Machine-learning estimates, not calculations

| Compound | Method | Remark | W_sep [J/m2] |
|---|---|---|---|
| film of Ta3B2(110) on Hf2Ge(101) | estimated r2SCAN+rVV10 | - | 4.36 |
| film of TiAl(001) on CoF2(101) | estimated r2SCAN+rVV10 | this method failed a lab check: work of separation | 3.29 |
| film of LaRh2(111) on TmTl(111) | estimated r2SCAN+rVV10 | - | 2.95 |
| Pm-3m RuAl(100) on Im-3m V(100) | estimated r2SCAN+rVV10 | - | 8.51 |
| film of Ta2Se3(10-1) on PdTe(10-10) | estimated r2SCAN+rVV10 | - | 0.45 |
| film of ThN(100) on NaI(100) | estimated r2SCAN+rVV10 | this method failed a lab check: work of separation | 0.43 |
| R-3m Pt2Te3(0001) on I4/mcm RbN3(112) | estimated r2SCAN+rVV10 | this method failed a lab check: work of separation | 0.22 |
| film of BaNb7O9(001) on FeSi(110) | estimated r2SCAN+rVV10 | this method failed a lab check: work of separation | 1.6 |
| film of V8N(110) on Ga4GeO8(001) | estimated r2SCAN+rVV10 | this method failed a lab check: work of separation | 3.57 |
| Pm-3m TmAu(111) on P-3m1 Mg3Sb2(10-11) | estimated r2SCAN+rVV10 | this method failed a lab check: work of separation | 1.54 |
| film of PdGa(100) on BaTe(100) | estimated r2SCAN+rVV10 | this method failed a lab check: work of separation | 1.14 |
| Fm-3m PtIn2(110) on Pm-3m FeCo(110) | estimated r2SCAN+rVV10 | - | 2.89 |